Estimates from a network trained on simulations.

We ran an ML model of a learned potential on a-Pb–Si–Te (28 at.% Pb, 24 at.% Si and 48 at.% Te) and found that its mass density is 5.0 g/cm³.